Estimated by a model fitted to DFT

compound  space group  case  theory  remark  result
m-O₂Zr  -  Na_Zr-Y_Zr complex  ML-estimated hybrid DFT (HSE06)  shallow levels aren't counted  ε(1-/2-) − E_v 1.11 eV
bixbyite O₃Sc₂  -  migration of the Cd interstitial, q=0  ML-DFT (r2SCAN)  -  migration barrier 1.02 eV
diamond cubic Si  Fd-3m  Ag on Si's site next to interstitial Cr  ML-estimated hybrid DFT (HSE06)  -  E_b for n-type limit, E_F = E_c (energy cost of separating the pair) 1.63 eV
HfO₄Si  I4₁/amd, No. 141  Hᵢ-Mnᵢ complex  surrogate hybrid DFT (HSE06)  -  E_b for (Hᵢ–Mnᵢ) (q = +1) from Hᵢ (q = +1) + Mnᵢ (q = 0) (energy cost of separating the pair) 0.57 eV
NiSi2  Fm-3m  As migration by the vacancy mechanism, fluorite-type, on Ni's site, paired with a vacancy of Ni  surrogate DFT (r2SCAN)  -  migration barrier 2.98 eV
α-quartz GeO₂  -  W_Ge-Fᵢ complex  surrogate hybrid DFT (HSE06)  shallow levels aren't counted  ε(2+/1+) − E_v 0 eV
GaInO₄Zn  P2/m, No. 10  Be_In-Si_Ga complex, ordered arrangement of the alloy atoms  ML-estimated hybrid DFT (HSE06)  shallow levels aren't counted  ε(2+/1+) − E_v 0.16 eV
N₂OSi₂  Cmc2₁, No. 36  La_Si-Lu_Si complex  ML-hybrid DFT (HSE06)  -  E_b for (La_Si–Lu_Si) (q = +2) from La_Si (q = +1) + Lu_Si (q = +1) (energy cost of separating the pair) 0.76 eV
β-Ga₂O₃  -  migration of the Si interstitial, q=+2  ML-DFT (r2SCAN)  -  migration barrier 1.01 eV
Y3Al5O12  Ia-3d  As migration by the vacancy mechanism, garnet, on O's site, paired with a vacancy of O, charge +1  ML-predicted DFT (r2SCAN)  -  migration barrier 2.56 eV
B1 MgO  -  Fe_Mg-Liᵢ complex  surrogate hybrid DFT (HSE06)  -  E_b for (Fe_Mg–Liᵢ) (q = +1) from Fe_Mg (q = 0) + Liᵢ (q = +1) (energy cost of separating the pair) 0.15 eV
4H-CSi  P6₃mc, No. 186  Se_C-Cᵢ complex  ML-predicted hybrid DFT (HSE06)  -  E_b for p-type limit, E_F = E_v (energy cost of separating the pair) -2.39 eV